Estimates for ideal, clean interfaces

When NbAs (001) [I4$_{1}$md]/GdNbO$_{4}$ (110) [C2/c] is calculated with estimated r2SCAN+rVV10 (remark: this method failed a lab check: work of separation), the work of separation is 1.83 J/m².
When Immm Nb3B4(001) on I4/mmm Ca2ZnN2(001) is calculated with estimated r2SCAN+rVV10 (remark: this method failed a lab check: work of separation), the work of separation is 1.58 J/m².
We ran estimated r2SCAN+rVV10 on YGe$_{3}$ (001) [Cmcm]/Ge (111) [Fd-3m] (remark: this method failed a lab check: work of separation) and found that its work of separation is 1.98 J/m².
When W$_{2}$B (101) [I4/mcm]/PdGe (101) [Pnma] is calculated with estimated r2SCAN+rVV10, the work of separation is 3.62 J/m².